The numbers that follow are not calculations or measurements: all are machine-learned estimates of what the specified method would give. Some random noise has been added.

Within estimated r2SCAN+rVV10, the relaxed work of separation (cost per unit area of detaching the film, with the impurity on the more favourable face) for CuPd(110) deposited over B at 1/4 monolayer coverage on anti-anatase-type Mo2N(001) (remark: this method has passed no lab check, and failed one on pairs that react) comes to 2.9 J/m2.
Applied to Sc-ended aluminium diboride-type ScB2(0001) covered first with N impurities at 1.4e15 cm⁻² and then with Cu(111) (remark: this method has passed no lab check, and failed one on pairs that react), estimated r2SCAN+rVV10 gives the relaxed work of adhesion as 2.0 J/m².
Here the relaxed work of separation (impurity left on the energetically preferred surface) for an overlayer of Pb(001) on Y2SiO5(001) (X2 oxyorthosilicate structure) with O at an areal density of 9.0 nm^-2 at the buried interface (remark: this method failed a lab check: a work of adhesion's change between two substrates) is given by estimated r2SCAN+rVV10 as 0.9 J/m².
The estimated r2SCAN data give the relaxed work of separation (cost per unit area of detaching the film, with the impurity on the more favourable face) for Sc(0001) bonded to B-ended aluminium diboride-type ZrB2(0001) with Cl at 13.2 atoms per nm² in between (remark: not checked against measurements) as 0.05 J/m².
Based on estimated r2SCAN, the relaxed separation work (lower of the values for leaving the impurity on the film or on the substrate) for ZrN(001) (rock salt structure) covered first with O at a coverage of 1 ML and then with Ta(110) (remark: not checked against measurements) is estimated at 1.92 J/m².
For the Pd(111)/Nb2O5(111) (B-type pentoxide structure) interface with B at a coverage of 0.60 ML (remark: this method failed a lab check: a work of adhesion's change between two substrates), estimated r2SCAN+rVV10 gives the relaxed interfacial work of separation as 1.8 J/m2.
For the Sb(0001)-on-Al2O3(0001) (corundum structure) interface carrying 1.11 ML of B (remark: not checked against measurements), the work of separation expected from estimated r2SCAN is about 0.9 J/m².
The interfacial work of separation (both surfaces relaxed, impurity retained by the one that binds it more strongly) obtained with estimated r2SCAN+rVV10 for Rh(001) on SiO2(0001) (quartz structure) with 5.8e14 atoms/cm² of H between them (remark: this method failed a lab check: a work of adhesion's change between two substrates) is 0.5 J/m².
For Al3Sc(111)/IrO2(110) (rutile structure) with 1/4 ML of F between film and substrate (remark: this method has passed no lab check, and failed one on pairs that react), estimated r2SCAN+rVV10 gives the work of separation (relaxed, with the impurity staying on whichever surface gives the lower energy) as 3.43 J/m2.
Note on Cu(111) deposited over 1/2 ML of Cr on Nb-ended aluminium diboride-type NbB2(0001) (remark: this method has passed no lab check, and failed one on pairs that react): relaxed separation work with estimated r2SCAN+rVV10 is 3.2 J/m².
Modelling the interface between Co(0001) and PtCoO2(01-12) (delafossite structure) containing Cl impurities at 4.3e14 cm⁻² (remark: not checked against measurements) with estimated r2SCAN, one finds that the work of separation after relaxation is about 0.2 J/m2.
Density functional theory with estimated r2SCAN puts the work of adhesion (energy per area to part the interface into relaxed surfaces, leaving the impurity where the energy is lower) for Ag(111) deposited over F at an areal density of 6.1 nm^-2 on TiO2(110) (rutile structure) (remark: not checked against measurements) at 1.5 J/m2.
The estimated r2SCAN data give the interfacial work of separation for Cu(001) deposited over 0.38 ML of S on aluminium diboride-type ScB2(10-11) (remark: not checked against measurements) as 1.0 J/m2.
Note on an overlayer of Rh(111) on PdCoO2(01-12) (delafossite structure) with C impurities at 1.3e15 cm⁻² at the buried interface (remark: not checked against measurements): interfacial work of separation (both surfaces relaxed, impurity retained by the one that binds it more strongly) with estimated r2SCAN is 1.10 J/m².
The estimated r2SCAN+rVV10 functional places the work of separation for In(101) bonded to ScB2(10-11) (aluminium diboride structure) with H at 0.89 monolayer coverage in between (remark: this method has passed no lab check, and failed one on pairs that react) at about 0.4 J/m2.
